Machine-learning estimates, not calculations

Pnma LaGaO3(100) on F-43m ZnSe(110)
functional: estimated r²SCAN+rVV10
work of separation (WoS): 1.29 J/m2

hexagonal Nb2GaC (0001) deposited on hexagonal AuSn (0001)
functional: estimated r²SCAN+rVV10
work of separation (WoS): 3.45 J/m2

orthorhombic Nb3B4 (001) deposited on cubic Fe4N (110)
functional: estimated r²SCAN+rVV10
work of separation (WoS): 4.35 J/m2

P63/mmc Co(0001) on Pnma ZrPtGe(001)
functional: estimated r²SCAN+rVV10
work of separation (WoS): 3.5 J/m2

Fm-3m ThP(100) on P63mc KSnAs(10-10)
functional: estimated r²SCAN+rVV10
remark: this method failed a lab check: work of separation
work of separation (WoS): 0.86 J/m2

monoclinic CuNbO3 (110) deposited on cubic CdTe (100)
functional: estimated r²SCAN+rVV10
work of separation (WoS): 0.66 J/m2

La (001)–V-ended V2AlC (0001) interface
functional: estimated r²SCAN+rVV10
remark: this method has passed no lab check, and failed one on pairs that react
interfacial cleavage energy: 2.83 J/m2

hexagonal SrPd5 (10-10) deposited on hexagonal Ti2AlC (0001)
functional: estimated r²SCAN+rVV10
work of separation (WoS): 4.95 J/m2

pyrite-type PdAs2 (111) deposited on rhombohedral MoS2 (0001)
functional: estimated r²SCAN+rVV10
remark: this method failed a lab check: work of separation
work of separation (WoS): 0.83 J/m2

tetragonal Ta2B (001) deposited on rock-salt MgO (100)
functional: estimated r²SCAN+rVV10
remark: this method failed a lab check: work of separation
work of separation (WoS): 1.39 J/m2

Mg(0001) on SnO2(110) (rutile structure)
functional: estimated r²SCAN+rVV10
remark: this method failed a lab check: a work of adhesion's change between two substrates
interfacial cleavage energy: 2.56 J/m2

cubic PbSe (100) deposited on tetragonal BPO4 (100)
functional: estimated r²SCAN+rVV10
work of separation (WoS): 0.29 J/m2

Pmn21 WTe2(001) on Pna21 MgGeN2(100)
functional: estimated r²SCAN+rVV10
remark: this method failed a lab check: work of separation
work of separation (WoS): 0.48 J/m2

P6/mmm ScB2(10-11) on P-1 HfZrO4(110) [baddeleyite (110)]
functional: estimated r²SCAN+rVV10
remark: this method failed a lab check: work of separation
work of separation (WoS): 1.57 J/m2

Ruddlesden-Popper Ba2ZrS4 (001) deposited on trigonal Pd3P2S8 (0001)
functional: estimated r²SCAN+rVV10
work of separation (WoS): 0.17 J/m2

fcc Al (110) deposited on cubic YMg (100)
functional: estimated r²SCAN+rVV10
work of separation (WoS): 2.17 J/m2

bcc Nb (100) deposited on orthorhombic Ca3GeO (110)
functional: estimated r²SCAN+rVV10
remark: this method failed a lab check: work of separation
work of separation (WoS): 1.74 J/m2

cubic LaNi2 (100) deposited on body-centered tetragonal In (001)
functional: estimated r²SCAN+rVV10
work of separation (WoS): 2.37 J/m2

Pnma CuSbS2(001) on P63mc ZnS(10-10) [4H polytype]
functional: estimated r²SCAN+rVV10
work of separation (WoS): 0.6 J/m2

orthorhombic FeAl6 (111) deposited on delafossite PtCoO2 (0001)
functional: estimated r²SCAN+rVV10
work of separation (WoS): 6.13 J/m2

rhombohedral Sr2NI (11-20) deposited on cubic Si (111)
functional: estimated r²SCAN+rVV10
work of separation (WoS): 1.61 J/m2

trigonal Ta2C (0001) deposited on trigonal SrZn2P2 (0001)
functional: estimated r²SCAN+rVV10
remark: this method failed a lab check: work of separation
work of separation (WoS): 2.62 J/m2

hexagonal La (0001) deposited on trigonal MgI2 (0001)
functional: estimated r²SCAN+rVV10
remark: this method failed a lab check: work of separation
work of separation (WoS): 0.33 J/m2

P6/mmm HfB2(10-11) on P63mc MgTe(10-10)
functional: estimated r²SCAN+rVV10
remark: this method failed a lab check: work of separation
work of separation (WoS): 1.16 J/m2

Cmcm YGe(111) on Pmc21 InGaN2(100) [wurtzite (11-20)]
functional: estimated r²SCAN+rVV10
remark: this method failed a lab check: work of separation
work of separation (WoS): 2.17 J/m2

CuAu (101)–TiO2-ended BaTiO3 (001) interface
functional: estimated r²SCAN+rVV10
remark: this method failed a lab check: a work of adhesion's change between two substrates
interfacial cleavage energy: 1.19 J/m2

P63/mmc Tc(10-10) on Pnnm InS(010)
functional: estimated r²SCAN+rVV10
remark: this method failed a lab check: work of separation
work of separation (WoS): 2.94 J/m2

TaN (10-11) (P-62m) deposited on cubic ZrO2 (110)
functional: estimated r²SCAN+rVV10
remark: this method failed a lab check: work of separation
work of separation (WoS): 2.15 J/m2

tetragonal ZrAl3 (101) deposited on rhombohedral RbLaSe2 (0001)
functional: estimated r²SCAN+rVV10
remark: this method failed a lab check: work of separation
work of separation (WoS): 0.28 J/m2

fcc Pb (110) deposited on rhombohedral Ca2PI (0001)
functional: estimated r²SCAN+rVV10
remark: this method failed a lab check: work of separation
work of separation (WoS): 0.22 J/m2

cubic KCl (100) deposited on orthorhombic CsS (011)
functional: estimated r²SCAN+rVV10
work of separation (WoS): 0.18 J/m2

tetragonal Ba2PbO4 (110) deposited on c-BN (110)
functional: estimated r²SCAN+rVV10
work of separation (WoS): 1.77 J/m2